Estimated by a model fitted to DFT

surrogate r²SCAN+rVV10 gives PdCu3(100) (Pm-3m) on a Sr3P2O8(01-15) (R-3m) substrate (remark: this method failed a lab check: work of separation) a work of separation per unit area of 1.05 J m-2.